Machine-learning estimates for possibly hypothetical materials:

With an ML model of a dielectric-dependent hybrid + spin-orbit coupling, we obtain for the PbZr$_{x}$Ti$_{1-x}$O$_{3}$ (x = 0.5)/Sr$_{0.5}$Pb$_{0.5}$Zr$_{0.25}$Hf$_{0.75}$O$_{3}$ interface, pseudomorphic on KTaO$_{3}$(001) (remark: this method failed a lab check) an electron barrier from the first layer into the second of 0.6 eV.
Calculations on a chromium interstitial defect (Cr$_{i}$) in Rb$_{2}$PtC$_{4}$N$_{4}$ (space group Imma, #74) with ML-r2SCAN with HSE06 band edges (remark: further charges may be stable) yield a transition level above valence band (+1/0) of 2.3 eV.
Calculations on I$\bar{4}$2m Cu$_{2}$HgGeS$_{4}$(110) with a R$\bar{3}$m Sb(0001) overlayer with ML-r2SCAN+rVV10 with HSE06 band edges (remark: this method failed a lab check) yield an electron barrier of 0.3 eV.
With ML-r²SCAN, we obtain for a neutral hafnium vacancy defect (Vac$_{Hf}$) in In$_{5}$Sc$_{6}$Hf (space group Cmmm, #65) (Hf-rich) a formation energy of 1.1 eV.